# Output of a DFT surrogate for materials that may not exist (not simulated directly)

ML-r²SCAN+U run on monoclinic Ag₁₆Sb₇PAu₈S₃₂ (space group #10) (remark: without LO-TO splitting) finished: highest zone-center phonon frequency = 398 cm⁻¹
ML-r²SCAN+rVV10 run on La(001) on N-ended Ta2N(11−21) (ε-Fe2N structure) (remark: this method failed a lab check) finished: work of separation = 2.52 J/m²
ML-r²SCAN+rVV10 run on cubic silver (111) grown on orthorhombic LaAsTe (001) (remark: this method failed a lab check) finished: work of separation = 1.13 J/m²
ML-r2SCAN run on orthorhombic Ca₂LaYGa₂₀ (space group #29) finished: predicted band gap = 0.00 eV